{"formula": "Sr-terminated SrHfO₃(101) covered by Zr(0001)", "xc": "ML-r²SCAN+rVV10 with HSE06 band edges", "n-type barrier height [eV]": 1.34}
{"formula": "SrPb3O4", "sg": "Fdd2", "xc": "ML-DFT-r2SCAN", "isotopically pure average lattice thermal conductivity at 300 K (r2SCAN, BTE) [W/mK]": 1.83}
{"formula": "CaNd₂O₄", "sg": "Pnma", "xc": "ML-DFT-r2SCAN", "isotopically pure average lattice thermal conductivity at 300 K (r2SCAN, BTE) [W/mK]": 1.99}
{"formula": "AlN/InAlN (In fraction 0.3125) heterojunction (substrate: AlN(0001))", "xc": "ML-HSE06 + spin-orbit coupling", "remark": "this method failed a lab check", "conduction band lineup (In₀.₃₁₂₅Al₀.₆₈₇₅N measured from AlN) [eV]": -1.58}